a-SiAlScTiON (18.1 at.% Si, 17.7 at.% Al, 2.8 at.% Sc, 1.6 at.% Ti, 38.8 at.% O and 20.9 at.% N); ML-r²SCAN+rVV10 (remark: a learned potential made the glass); modulus of elasticity: 156 GPa
Mg2GaSn(21-30) surface [P63/mmc, no. 194]; ML-DFT (r2SCAN); E_vac − EF: 3.9 eV
Ca2AuZnN [P21/m, no. 11], interstitial Zn diffusion, path: the easiest; ML-r²SCAN on a learned potential's paths; migration barrier: 0.4 eV
Ni (100)/1L-SnSe contact; ML-r²SCAN+rVV10; unrelaxed W_sep: 2.9 J/m^2
I4/mmm Ba2HfS4(001) on Pca21 HfO2(110); ML-r²SCAN+rVV10 with HSE06 band edges; VBM of Ba2HfS4 relative to HfO2: 1.7 eV
amorphous silicon scandium yttrium oxide (Si0.72Sc0.18Y0.1O1.86); an ML model of a learned potential; mass density: 2.7 g/cm^3
Y4IrCu3 [Pmm2]; ML-DFT (r2SCAN); shear modulus: 23 GPa
interface between Os (0001) and Mo5Si3 (101) (W5Si3 structure); ML-r²SCAN+rVV10 (remark: this method failed a lab check); interfacial cleavage energy: 5.0 J/m^2
LiGeO2F [C2/m, no. 12]; ML-r²SCAN+rVV10; electron effective mass m*: 0.5 m_0
CoGa3 contact to CdS (10-10); ML-r²SCAN with HSE06 band edges (remark: this method failed a lab check); barrier height ΦBn: 0.2 eV
Na2LiGaP2 [Ibam, no. 72]; ML-hybrid DFT (HSE06); predicted band gap Eg: 2.0 eV
interface between Ru (0001) and B-terminated NbB2 (0001) (aluminium diboride structure); ML-r²SCAN+rVV10 (remark: this method failed a lab check); interfacial cleavage energy: 4.9 J/m^2